The following values are all machine-learning estimates of the named functional's results, rather than calculations or measurements. Some random noise has been added.

The entry for the nearest-neighbour configuration of a vacant P site and one Ca atom in place of a host In atom in InP (F-43m) records the ML-predicted HSE06 association energy (energy released on pairing, with all species neutral) as 2.3 eV.
For a system consisting of the nearest-neighbour configuration of a vacancy left by a missing Se atom and Ru substituting for W in bulk 2H-WSe2, the ML-predicted HSE06 binding energy (cost of moving the two defects far apart, all species neutral) is about 0.94 eV.
Based on ML-predicted HSE06, the pair dissociation energy (energy needed to split the neutral pair into isolated neutral defects) for one Li atom in an interstitial position next to S occupying one As site in zinc-blende BAs is estimated at about 0.94 eV.
Modelling the 1NN complex of Zr substituting for Ga with substitutional Cd on the Ga site in GaP with ML-predicted HSE06, one finds that the pair stabilization energy (energy saved by combining two neutral defects into a neutral complex) is 2.07 eV.
The neutral-state binding energy for one Ca atom in place of a host Zn atom directly beside a vacancy left by a missing Zn atom in crystalline InGaZnO4, with Ga and Zn ordered in rows, according to ML-predicted HSE06, is about 0.2 eV.
In ML-predicted HSE06, the binding energy (separated minus paired, all defects neutral) associated with the first-neighbour pair formed by a vacant Be site and a single O vacancy in wurtzite BeO is 6.4 eV.
The pair binding energy for the 1NN complex of one Zr atom in place of a host Si atom with Al on the Si sublattice in SiC (F-43m) (remark: all defects neutral), according to ML-predicted HSE06, is about 0.57 eV.
System: the Cl_O substitutional defect and Cr at a site normally held by La on neighbouring sites in La2O3; functional: ML-predicted HSE06; neutral-pair binding energy (positive when the pair is more stable than its separate neutral parts): 0.9 eV.
With ML-predicted HSE06, the association energy (energy released on pairing, with all species neutral) for Ga on the W sublattice and an interstitial Cr atom side by side in WSe2 (P63/mmc) is 3.3 eV.
Modelling interstitial B in the first coordination shell of the Fe-on-Al substitution in zinc-blende AlAs with ML-predicted HSE06, one finds that the pair binding strength (energy by which the neutral pair lies below its separate neutral constituents) is 2.8 eV.
According to ML-predicted HSE06, the defect-pair binding energy for interstitial Mn trapped at the O monovacancy in bixbyite Y2O3 (remark: all defects neutral) equals 1.7 eV.
Applied to Ga2O3 (C2/m) containing substitutional Ti on the Ga site and an interstitial Sc atom as nearest neighbours (remark: all defects neutral), ML-predicted HSE06 gives the binding energy as about 0.2 eV.
This section concerns hafnon, HfSiO4 containing Zr substituting for Hf and an empty Si lattice site as nearest neighbours, whose association energy (energy released on pairing, with all species neutral) in ML-predicted HSE06 is -1.17 eV.
Based on ML-predicted HSE06, the neutral-pair binding energy (positive when the pair is more stable than its separate neutral parts) for the 1NN complex of the In monovacancy with the Li-on-In substitution in In2O3 (Ia-3) is estimated at 1.3 eV.
For interstitial O and the Al-on-Ga substitution in adjacent positions in the crystalline InGaZnO4, with Ga and Zn ordered in rows lattice, we find the ML-predicted HSE06 pair binding energy (neutral charge states, negative if unbound) to be about 0.44 eV.
The ML-predicted HSE06 value of the neutral binding energy (referenced to the two isolated neutral defects, positive if pairing is favoured) for the nearest-neighbour pair of a single Be atom replacing Ge and one Ru atom in an interstitial position in GeO2 (P42/mnm) is about 5.91 eV.
Density functional theory with ML-predicted HSE06 puts the neutral complex binding energy for zinc-blende GaP containing the Ti_Ga substitutional defect and interstitial Zr as nearest neighbours at 1.61 eV.
The ML-predicted HSE06 number for the association energy (energy released on pairing, with all species neutral) of the centre in zinc-blende BAs resulting from the capture of the Cu_i defect by a single As vacancy is 4.4 eV.
